ML-r²SCAN+U gives the (111) surface of Ba2MnThO6 [Fm-3m] (from the bulk band edges) an ionization energy of 4.0 eV.
ML-HSE06 gives a (2 0 -1) slab of K<sub>2</sub>U<sub>2</sub>O<sub>7</sub> (potassium diuranate) [C2/m, #12] (from the bulk band edges) an ionization energy of 6.4 eV.
ML-HSE06 predicts that a (0 1 0) slab of AsF<sub>2</sub>N [Cmc2<sub>1</sub>, #36] (from the bulk band edges) has an ionization energy of 9.0 eV.
ML-HSE06 gives the (3-2-12) surface of Sr3Sc4O9 [R-3] (from the bulk band edges) an ionization energy of 5.4 eV.